Estimates for ideal, clean interfaces

According to ML-r²SCAN+rVV10, Pm-3m FeNi3(100) on P6222 TaGe2(10-10) has a work of separation of 3.92 J/m2.
According to ML-r²SCAN+rVV10, a P3₁21 GeO₂(10-10)/Pbcm PbO(100) junction has a work of separation of 0.84 J/m2.
At the ML-r²SCAN+rVV10 level, Pm-3m Ni3Si(100) on P6/mmm FeSn(20-21) shows a work of separation of 3.49 J/m2.
At the ML-r²SCAN+rVV10 level, a R-3m SrCN₂(11-20)/Pnnm FeSe₂(101) junction shows a work of separation of 0.56 J/m2.
At the ML-r²SCAN+rVV10 level, C2/m CuAl(11-2) on Fm-3m PbS(100) (remark: this method failed a lab check: work of separation) shows a work of separation of 1.11 J/m2.
According to ML-r²SCAN+rVV10, a P-3m1 PtSe₂(0001)/Pm-3m Sc₃InN(100) junction has a work of separation of 1.94 J/m2.
According to ML-r²SCAN+rVV10, a Fm-3m Li₃Sb(100)/I-43m Ca₄Al₆O₁₃(100) junction has a work of separation of 1.34 J/m2.
At the ML-r²SCAN+rVV10 level, a P4₂/mnm IrO₂(101)/I4₁/amd Mo₂N(100) junction shows a work of separation of 3.46 J/m2.
According to ML-r²SCAN+rVV10, a P-3m1 CaMg₂Sb₂(0001)/Fm-3m CaS(100) junction has a work of separation of 0.75 J/m2.
At the ML-r²SCAN+rVV10 level, a Pm-3n Nb₃Sn(110)/Fd-3m Bi₂Ru₂O₇(110) junction shows a work of separation of 5.07 J/m2.
According to ML-r²SCAN+rVV10, a P6₃/mmc Ru(0001)/R-3m Sb₂Te₃(0001) junction (remark: this method failed a lab check: work of separation) has a work of separation of 1.99 J/m2.
At the ML-r²SCAN+rVV10 level, a P6₃/mmc Hf₂S(0001)/R-3m TlErS₂(0001) junction (remark: this method failed a lab check: work of separation) shows a work of separation of 1.45 J/m2.
At the ML-r²SCAN+rVV10 level, a P6₃/mmc Pt₂Si₃(0001)/Pmn2₁ AgCd₂GaS₄(010) junction (remark: this method failed a lab check: work of separation) shows a work of separation of 1.34 J/m2.
At the ML-r²SCAN+rVV10 level, a Pm-3m TbHg(100)/R-3c Fe₂O₃(01-12) junction (remark: this method failed a lab check: work of separation) shows a work of separation of 3.47 J/m2.
At the ML-r²SCAN+rVV10 level, a Fm-3m InTe(100)/P6₃/mmc NbSe₂(0001) junction shows a work of separation of 0.5 J/m2.
According to ML-r²SCAN+rVV10, an I4/mmm NbGa₃(101)/Pna2₁ BeSiN₂(010) junction (remark: this method failed a lab check: work of separation) has a work of separation of 1.94 J/m2.
At the ML-r²SCAN+rVV10 level, P4/mmm TiAl(110) on P-3m1 CaMg2Sb2(0001) (remark: this method failed a lab check: work of separation) shows a work of separation of 1.36 J/m2.
At the ML-r²SCAN+rVV10 level, La(111) in contact with orthorhombic perovskite-type NaTaO₃(120) (remark: this method failed a lab check: a work of adhesion's change between two substrates) shows a work of separation of 1.71 J/m2.
According to ML-r²SCAN+rVV10, Pm-3m CoAl(100) on Pnma Ni2Si(101) has a work of separation of 5.03 J/m2.
At the ML-r²SCAN+rVV10 level, a Fm-3m InTe(110)/R-3m CuInO₂(01-12) junction (remark: this method failed a lab check: work of separation) shows a work of separation of 0.87 J/m2.
According to ML-r²SCAN+rVV10, Ni(111) in contact with rhenium diboride-type ReB₂(10−10) (remark: this method has passed no lab check, and failed one on pairs that react) has a work of separation of 4.78 J/m2.
At the ML-r²SCAN+rVV10 level, I4/mmm K2HgO2(110) on Fdd2 Ag2O3(010) shows a work of separation of 1.75 J/m2.
According to ML-r²SCAN+rVV10, a P6₃/mmc Pm(0001)/Fm-3m Ni(100) junction has a work of separation of 3.8 J/m2.
At the ML-r²SCAN+rVV10 level, a R3m GeTe(11-20)/Pbcn MgTe₂O₅(110) junction shows a work of separation of 0.39 J/m2.